Approximate values from a learned model for possibly hypothetical materials.

53.4HfO2–33SiO2–13.6Ta2O5 glass (mol%) / ML-r2SCAN (remark: a learned potential made the glass) / static dielectric constant 12
57.5ZrO2–32HfO2–10.5Ta2O5 glass (mol%) / ML-r2SCAN (remark: a learned potential made the glass) / static dielectric constant 22
55SnO2–23.3ZnO–15.9SiO2–5.8Al2O3 glass (mol%) / ML-r2SCAN (remark: a learned potential made the glass) / static dielectric constant 12
92Y2O3–8La2O3 glass (mol%) / ML-r2SCAN (remark: a learned potential made the glass) / static dielectric constant 19
69.5ZnO–18.9Ga2O3–8.5SnO2–3Al2O3 glass (mol%) / ML-r2SCAN (remark: a learned potential made the glass) / static dielectric constant 12
55HfO2–45WO3 glass (mol%) / ML-r2SCAN (remark: a learned potential made the glass) / static dielectric constant 13
41.8Y2O3–58.2GeO2 glass (mol%) / ML-r2SCAN (remark: a learned potential made the glass) / static dielectric constant 14
89.2SiO2–7.5Al2O3–3.2ZnO glass (mol%) / ML-r2SCAN (remark: a learned potential made the glass) / static dielectric constant 4.2
60ZnO–27GeO2–13HfO2 glass (mol%) / ML-r2SCAN (remark: a learned potential made the glass) / static dielectric constant 13
amorphous Si51B27C22 oxide / ML-r2SCAN (remark: a learned potential made the glass) / static dielectric constant 3.7
amorphous Zn33Sn27In26Ga14 oxide / ML-r2SCAN (remark: a learned potential made the glass) / static dielectric constant 15
78.6Nb2O5–21.4BaO glass (mol%) / ML-r2SCAN (remark: a learned potential made the glass) / static dielectric constant 23
Ge66In18Se16 glass / ML-r2SCAN (remark: a learned potential made the glass) / static dielectric constant 26
Ge23Ag14Te29Se34 glass / ML-r2SCAN (remark: a learned potential made the glass) / static dielectric constant 21
Hf0.52Ge0.48O0.8N0.8 glass / ML-r2SCAN (remark: a learned potential made the glass) / static dielectric constant 18
87.4TiO2–5.3Ta2O5–7.4ZrO2 glass (mol%) / ML-r2SCAN (remark: a learned potential made the glass) / static dielectric constant 30
Si50B20C17H13 glass (density 2.535 g/cm³) / ML-r2SCAN (remark: a learned potential made the glass) / static dielectric constant 17
Sc0.79Ta0.21O1.33N0.253 glass / ML-r2SCAN (remark: a learned potential made the glass) / static dielectric constant 23
amorphous Zr59Si41 oxynitride with 14% N / ML-r2SCAN (remark: a learned potential made the glass) / static dielectric constant 15
amorphous Sb41Ga11Se48 / ML-r2SCAN (remark: a learned potential made the glass) / static dielectric constant 27
48.7BaO–47.7SiO2–3.6P2O5 glass (mol%) / ML-r2SCAN (remark: a learned potential made the glass) / static dielectric constant 10
76.4HfO2–18.8TiO2–4.7Al2O3 glass (mol%) / ML-r2SCAN (remark: a learned potential made the glass) / static dielectric constant 20
amorphous Zn79Ag21 oxide / ML-r2SCAN (remark: a learned potential made the glass) / static dielectric constant 13
76ZnO–24TeO2 glass (mol%) / ML-r2SCAN (remark: a learned potential made the glass) / static dielectric constant 15